These calculated values have been blurred a little, so none is exact

[approximate HSE06] α-quartz SiO2 in P3221, B on Si's site next to interstitial H: distance of the +1/0 level below the conduction band = 7.38 eV
[approximate HSE06] monoclinic HfO2, first-neighbour pair formed by the F interstitial and a single Ti atom replacing Hf (remark: Ti_Hf–F_i can rearrange into a lower defect): charge transition level (-2/-3) below the conduction band minimum = -0.17 eV
[approximate HSE06] rhombohedral LaAlO3, Mg in place of one Al atom paired with interstitial H: transition level below conduction band (0/-2) = 0.8 eV
[approximate HSE06] tetragonal rutile SnO2, Zn-on-Sn substitution with the N-on-O substitution as its nearest neighbour: +2/0 transition level relative to the CBM (downward) = 0.88 eV
[approximate HSE06] 4H-SiC, Al_Si-V_C complex: depth of the 0/-1 level below the CBM = 0.54 eV
[approximate HSE06] wurtzite GaN, B atom occupying a Ga site paired with Cd at a Ga site: +1/0 level below the conduction band minimum = 3.55 eV
[approximate HSE06] In0.5Ga0.5As, with In and Ga in alternate (001) planes (the real alloy is mostly random), In vacancy (remark: v_In can rearrange into a lower defect; at or just beyond a band edge in HSE06): transition level below conduction band (-2/-3) = -0.14 eV
[approximate HSE06] zinc-blende ZnTe, N occupying one Te site directly beside P occupying one Te site (remark: the host may rearrange around N_Te–P_Te(+2)): transition level below conduction band (+2/-2) = 1.93 eV